{"compound": "MgCd2Te3", "space_group": "Ama2", "method": "ML-r2SCAN meta-GGA", "remark": "without LO-TO splitting", "highest-frequency Γ mode without LO–TO splitting [1/cm]": 256}
{"compound": "Ni2GaSeS2", "space_group": "P1", "system": "point defect Co(Ni)", "method": "ML-DD-RSH-CAM", "remark": "further charges may be stable", "E(0/-1) - E_VBM [eV]": 1.7}
{"compound": "amorphous H6In28Zr66 (2.506 g/cm3)", "method": "ML-r2SCAN+rVV10", "remark": "a learned potential made the glass", "per-atom formation energy [eV per atom]": -0.1}
{"compound": "amorphous Bi53La47 oxide", "method": "ML-r2SCAN+rVV10", "remark": "a learned potential made the glass", "per-atom formation energy [eV per atom]": -2.4}